A fitted model's guesses for known or invented materials.

ML-r2SCAN predicts that Y12Cu5Bi in Immm, no. 71 has an unscreened plasma frequency of 1.5 eV.
ML-r2SCAN, quasi-harmonic to first order predicts that VBe2C2 in P-3m1, no. 164 has an average linear CTE at room temperature (r2SCAN) of 8 ppm/°C.
ML-r2SCAN+rVV10 predicts that melt-quenched amorphous Hf0.91Ti0.07Si0.02O2 (remark: a learned potential made the glass) has a formation energy relative to the pure elements of -3.7 eV/atom.
ML-r2SCAN+rVV10 gives H12C12N3O3F in C2, no. 5 a m_h of 9 m_0.
ML-r2SCAN predicts that Co2AlC2 in C2/m, no. 12 has an estimated VBM–CBM gap of 0.0 eV.
ML-r2SCAN+rVV10 with HSE06 band edges gives cubic AlAs(110) on a monoclinic Y2S3(10-1) substrate a band offset VBM(AlAs) − VBM(Y2S3) of 0.8 eV.
ML-r2SCAN+rVV10 predicts that Rb4Tl7In in Pmn21, no. 31 has an enthalpy of formation of -0.2 eV/atom.
ML-r2SCAN+rVV10 predicts that Au(111) on Ta3N5(110) (pseudobrookite structure) (remark: this method failed a lab check) has an ideal work of separation (W_sep) of 1.1 J m⁻².
ML-r2SCAN+rVV10 predicts that InGa3P4 in P1 has an incompressibility of 84 GPa.
ML-HSE06 gives amorphous Al58La29Si7Ti6 oxide (remark: a learned potential made the glass) an estimated E_g (with band tails) of 5.0 eV.
ML-r2SCAN gives CaCo12B6 in R-3m an α_V/3 at room temperature of 9 ppm/°C.
an ML model of the study of a defect (r2SCAN, against HSE06's band edges) predicts that a substitutional iron impurity at the indium site in silver indium sulfide (AgInS2) in Pna21, no. 33 (remark: further charges may be stable) has a defect formation energy (DFE) with E_F at the center of the band gap, under defect-favoring growth conditions of 0.3 eV.
ML-r2SCAN predicts that the NaTbS2 (10-14) surface in R-3m, no. 166 (remark: 4f levels left out) has an ionisation energy of 5.4 eV.
ML-DD-RSH-CAM gives Ni on Mg's site in Mg3ZrSi2O9 in P21/c (remark: further charges may be stable) a (+/0) donor level above the valence band of 2.5 eV.
ML-r2SCAN gives Co3Cr on amorphous ZrO2 (remark: a learned potential made the glass; this method failed a lab check) an effective gate work function φ_m,eff of 4.3 eV.
ML-r2SCAN+rVV10 with HSE06 band edges gives Fddd TiSi2(111) on P63mc CdS(10-10), fit 4 (remark: this method failed a lab check) a Φ_Bn of 0.4 eV.
ML-r2SCAN+rVV10 predicts that the CoSbS2 (010) surface in Pnma, no. 62 (from the bulk band edges) has an ionisation energy of 5.1 eV.
ML-r2SCAN+rVV10 with HSE06 band edges gives a Bi(0001) coating on LaAlO3(10−14) (rhombohedral perovskite type) a Φ_Bn of 1.8 eV.
ML-r2SCAN predicts that a dilute Sc solute in Ti in Im-3m has a solution enthalpy referenced to the pure solute element of 0.6 eV.
ML-r2SCAN+rVV10 gives Ba6Te4As4Se7O in P-1, no. 2 a m_h of 1.5 m_0.
ML-r2SCAN gives NiW deposited on a-HfSiO4 (remark: a learned potential made the glass; this method failed a lab check) an effective gate work function φ_m,eff of 4.4 eV.
ML-r2SCAN+rVV10 predicts that the palladium–arsenic anti-site defect pair in Pd4As3Se5 in R3, no. 146 (charge: 0) has an energy required to interchange two atoms on nearby lattice sites of 1.7 eV.
ML-r2SCAN gives a neutral tantalum-site vacancy in Ta5Ir3 in I4/mcm, no. 140 (in the tantalum-rich limit) a defect formation energy of 2.5 eV.
ML-r2SCAN+rVV10 with HSE06 band edges predicts that the tetragonal CuAu(101)/triclinic HfZrO4(001) [baddeleyite (001)] contact (remark: this method failed a lab check) has a Φ_Bn of 1.6 eV.
ML-r2SCAN predicts that Rb2HfO3 in Cmcm, no. 63 (remark: without LO-TO splitting) has a highest phonon wavenumber at q = 0 (without LO–TO splitting) of 745 cm^-1.
ML-r2SCAN gives amorphous Sb19Zr19Se62 (remark: a learned potential made the glass) a static relative permittivity of 25.
ML-r2SCAN predicts that calcium arsenide (Ca3As2) in Ia-3, no. 206 has a high-frequency dielectric constant ε_∞ (r2SCAN) of 5.8.
ML-r2SCAN+rVV10 with HSE06 band edges predicts that rhombohedral GaF3(01-12) on a cubic CuBr(110) substrate has a band offset VBM(GaF3) − VBM(CuBr) of -6.2 eV.
ML-HSE06 gives a substitutional lithium impurity at the zinc site in Ba2ZnSb2 in Ibam, no. 72 (remark: further charges may be stable) a (0/-) acceptor level above the valence band of 0.0 eV.
ML-HSE06 predicts that the NdCrOTe (111) surface in P4/nmm, no. 129 (from the bulk band edges) (remark: 4f levels left out) has an ionisation energy of 4.2 eV.
ML-r2SCAN+rVV10 gives melt-quenched amorphous Bi0.52Y0.36Al0.12O1.5 (remark: a learned potential made the glass) an E-modulus of 64 GPa.
ML-r2SCAN predicts that the (100) surface of NbRh in P4/mmm has a WF of 4.1 eV.